Approximate values: calculated results with some random noise added.

The predicted relative energy of the most stable configuration found at 4.03 Å separation (q = -2, closest pair set to zero) for the Y-N pair (YZr–NO) in HfZrO4 (Pc, #7, ordered mixed crystal), using approximate r²SCAN, is -0.17 eV.
For reference, the approximate r²SCAN relative energy of the most stable configuration found at 5.45 Å separation (q = -1, closest pair set to zero) for Pt on Si's site next to Sb on Si's site in diamond cubic Si (Fd-3m) is about 0.42 eV.
Approximate r²SCAN | the Ta-C pair (TaHf–CO) in HfO2 (Pca21, #29) | relative energy of the most stable configuration found at 4.0 Å separation (q = -1, closest pair set to zero) | 1.1 eV
Q: What is the approximate r²SCAN relative energy of the most stable configuration found at 4.22 Å separation (q = -3, closest pair set to zero) for Mg on Hf's site next to N on O's site in HfO2 (Pca21)? A: -0.49 eV.
